Output of a DFT surrogate for materials that may not exist (not calculations).

ML-r²SCAN predicts that Ca2La2Ga3P3Rh4 in Amm2 has a width of hyperbolic range of 0.00 eV.